Within ML-r²SCAN, Cu7Hg3 in C2/m is found to have a sunlight absorbed by an opaque piece of 21.3 %.

Within ML-r²SCAN, ZrSnS2 in R-3m is found to have a sunlight absorbed by an opaque piece of 45.1 %.

Within ML-r²SCAN, YNi2Si2 in P4/nmm is found to have a sunlight absorbed by an opaque piece of 43.1 %.

Sr2IrSn2 in C2/m was studied in ML-r²SCAN, where its sunlight absorbed by an opaque piece equals 51.8 %.

Ba2Zr2Al9Zn2Au4 in Cm was studied in ML-r²SCAN, where its sunlight absorbed by an opaque piece equals 42.7 %.

Sr2CuPt5 in Pbam was studied in ML-r²SCAN, where its sunlight absorbed by an opaque piece equals 42.5 %.

Within ML-r²SCAN, La2Ag4Zn3Hf in P-4m2 is found to have a sunlight absorbed by an opaque piece of 33.4 %.

Ti2GaC in P6_3/mmc was studied in ML-r²SCAN, where its sunlight absorbed by an opaque piece equals 48.0 %.